| Compound | Space group | Method | Remark | Result |
|---|---|---|---|---|
| amorphous 57.8SiO2-20.5Al2O3-21.7SrO (mol%) | - | ML-DFT (r2SCAN) | a learned potential made the glass | energy of formation -3.09 eV per atom |
| monoclinic La3Eu2Sc3B8Se24 | Cc | ML-DFT (r2SCAN) | without LO-TO splitting | ω_max(Γ) 733 cm-1 |
| rhombohedral LaUO4 | R-3m | ML-hybrid DFT (HSE06) | - | predicted band gap 2.73 eV |
| trigonal Pd2TeSe4 | P31m | ML-r²SCAN+rVV10 | - | predicted band gap 0.00 eV |